Properties predicted by machine learning for known or invented materials (not simulated directly):

Within ML-r2SCAN, Ra₂LaPt (space group P4/nmm) is found to have a states at Fermi level of 0.72 per eV per atom.

Within ML-r2SCAN, V₆Rh₅Ir (space group C2/m) is found to have a resistivity times mean free path of 17.2 ×10⁻¹⁶ Ω m².

Ca₂TaSi₅AgW (space group Cmmm) was studied in ML-r2SCAN, where its permittivity at 633 nm (ε2) equals 19.1.

Within ML-r2SCAN+rVV10, GaNb₂Te₄ (space group C2/m) is found to have an elastic constant (C44) of 27.3 GPa.

Ca₂Zn (space group Pnma) was studied in ML-r2SCAN, where its mean interband ε2 from 800 to 2500 nm equals 34.0.

Within ML-r2SCAN+rVV10, Pb12H8Br2N4Ni (space group P21/c) is found to have a Debye temperature of 141 K.

TiMo₃Sn (space group P4/nmm) was studied in ML-r2SCAN, where its size of the spin polarisation at Fermi level equals 1.6 %.

GePd₅Sb (space group P4/mmm) was studied in ML-r2SCAN, where its interband ε2 (1.25 eV) equals 39.1.